Estimated by a model fitted to DFT

Q: What does ML-predicted r2SCAN+rVV10 give for Pm-3m RuAl(110) on Pca21 HfO2(100) (remark: this method failed a lab check: work of separation)?
A: The work of separation is 1.69 J m-2.

Q: What does ML-predicted r2SCAN+rVV10 give for Pnma MoO3(100) on Cc Cu2GeSe3(010)?
A: The work of separation is 0.33 J m-2.

Q: What does ML-predicted r2SCAN+rVV10 give for Pnna BiTaO4(010) on Pnna SnWO4(010)?
A: The work of separation is 1.5 J m-2.

Q: What does ML-predicted r2SCAN+rVV10 give for a film of ZrNi$_3$(0001) (P6$_3$/mmc) on NbRh$_3$(111) (Pm-3m)?
A: The work of separation is 5.44 J m-2.